Estimates, from a fitted model

Columns: ML-estimated formation enthalpy [eV per atom]; ML-estimated highest optical mode frequency [cm⁻¹]; ML-estimated thermal conductivity [W/(m K)]; ML-estimated Debye temperature [kelvin]; ML-estimated atomic volume [Å^3]
Mg₆O₅Te | -2.69 571 6.4 570 12.7
CrO₈Sr₅ | -2.87 726 1.95 380 15.3
Ag₄In | -0.04 150 132 190 17.7
La2Tl | -0.42 112 3.69 160 33
Eu₂Ge₂S₅ | -1.37 374 1.51 250 24
Fe2NO8P2V | -2.09 1288 2.61 470 11.6
Cd₂I₅Tl | -0.68 149 0.373 110 38
F₁₀K₂Sb₂Zn | -2.63 543 0.83 250 15.9